Surrogate-model predictions

Formula; Method; Work of separation [J/m²]
VRh3(100) (Pm-3m) grown on ErMg(111) (Pm-3m); surrogate r2SCAN+rVV10; 3.98
Pnnm PtGe2(010) on I4/mcm Hf2Si(101); surrogate r2SCAN+rVV10; 2.93